compound	space group	case	method	remark	result
Cs$_{2}$Pd(SO$_{4}$)$_{2}$	P$\bar{1}$	-	ML-r2SCAN	-	predicted energy band gap 2.22 eV
film of AlInP$_{2}$(100) [zincblende (110)] on SrAu$_{2}$O$_{4}$(110)	-	-	ML-r2SCAN+rVV10 with HSE06 band edges	-	barrier height for holes going from AlInP$_{2}$ to SrAu$_{2}$O$_{4}$ 1.32 eV
Al$_{2}$CuGe$_{2}$O$_{8}$(010) slab	Cm	-	ML-RPBE	-	DFT-RPBE adsorption energy E$_{ads}$ of H -0.95 eV
AlGaSb (6.25% Al)/GaSb heterostructure, strained to InP (001)	-	-	ML-HSE06 with spin–orbit coupling	this method failed a lab check	barrier height for electrons going from Al$_{0.0625}$Ga$_{0.9375}$Sb to GaSb 0.01 eV
Pb(001)/YF$_{3}$(010)	-	-	ML-r2SCAN+rVV10	this method failed a lab check	ideal work of separation 0.25 J/m²
lithium manganese oxide (Li$_{3}$Mn$_{8}$O$_{16}$)	Pm	neutral missing Mn atom (V$_\text{Mn}$), manganese-rich environment	ML-r2SCAN+U	-	ΔE$_{f}$ 5.76 eV
mercury cadmium tin sulfide (HgCdSnS$_{4}$)	Imma	(105)-oriented surface	an ML model of the study of adsorption in HSE06+D4 (starting from r2SCAN+rVV10's structures)	-	adsorption energy of sulfur from HSE06 with the D4 dispersion correction 0.41 eV
non-crystalline Zr$_{0.72}$Si$_{0.16}$Nb$_{0.06}$Ti$_{0.06}$O$_{2.03}$	-	-	ML-r2SCAN with HSE06's shift	a learned potential made the glass; this method failed a lab check	predicted Tauc band gap 4.60 eV
Ba4Re6O19	I23	(110) surface	ML-r2SCAN	-	work function φ 3.82 eV
Zr$_{15}$Ta$_{2}$Ti$_{3}$C$_{10}$N$_{10}$	P1	-	ML-r2SCAN	-	bulk modulus K 259 GPa
barium indium selenide (BaIn$_{4}$Se$_{7}$)	Pmn2$_{1}$	-	ML-r2SCAN	-	ε$_{∞}$ 6.19
non-crystalline Al$_{0.95}$Ta$_{0.03}$Ba$_{0.02}$O$_{x}$	-	-	ML-r2SCAN with HSE06's shift	a learned potential made the glass; this method failed a lab check	predicted Tauc band gap 5.59 eV